Machine-learning estimates, not calculations

| Formula | Method | Remark | Work of separation W_sep [J/m^2] |
|---|---|---|---|
| P4/mmm TiAl(001) on Fm-3m ErSb(100) | ML-predicted r2SCAN+rVV10 | - | 2.59 |
| cubic Nb3Sn(111) on top of bcc W(110) | ML-predicted r2SCAN+rVV10 | - | 4.28 |
| Pm-3m NbIr3(100) on P-3m1 CaI2(0001) | ML-predicted r2SCAN+rVV10 | this method failed a lab check: work of separation | 0.53 |
| Fm-3m Co(111) on P-62m NaO(10-10) | ML-predicted r2SCAN+rVV10 | this method failed a lab check: work of separation | 2.79 |